Estimates, from a fitted model

# ML-estimated enthalpy of formation from the elements [eV atom⁻¹]; ML-estimated bulk modulus [GPa]; ML-estimated average atomic volume [Å³/atom]
Sc$_{0.94}$Yb$_{0.06}$H$_{2.9}$, -0.55 82 8.15
Bi$_{6}$S$_{7}$, -0.31 41.1 26.4
Ce$_{3}$In$_{0.9}$Ga$_{0.1}$N$_{0.92}$ (Pm$\bar{3}$m), -0.97 69 25.4
Tm$_{2}$S$_{2}$O, -2.96 103 18.73
Na$_{2}$Sm$_{2}$MoO$_{7}$, -2.82 84 13.90
Y$_{6}$Al$_{6}$V$_{23}$Cu$_{6}$, -0.15 121 16.07
Cs$_{3}$AlH$_{6}$, -0.33 13.6 21.7
MnTe3, -0.30 29.1 29.0
Y$_{5}$Sc$_{24}$, -0.13 52 26.3
Yb$_{3}$AlO$_{6}$, -3.69 165 12.43
MoRh$_{2}$, -0.21 279 14.11
Al$_{2}$InAg, -0.04 71 18.80
Li$_{1.12}$In$_{0.88}$, -0.26 35.5 19.42
HfGe$_{1.4}$Zn$_{1.6}$, -0.46 112 16.73
ZrPt$_{2}$, -1.02 199 17.01
NaSn$_{2}$N$_{3}$ (Cmc2$_{1}$), -0.15 110 14.24
Ba$_{4}$Gd$_{2}$Se (I4mm), -0.63 17.9 44.0
LiO2Sm, -3.16 106 12.99
Y0.65La0.35B0.94, -0.48 79 18.92
LuBr$_{3}$, -2.12 17.7 33.2
Tm2Ge3S9, -1.08 40.4 22.8
Ti$_{2}$Co$_{3}$Si, -0.59 202 12.49
CuPO$_{5}$H$_{3}$ (P$\bar{1}$), -1.55 41.7 9.55
Sr$_{3}$Te$_{4}$, -1.60 32.7 35.7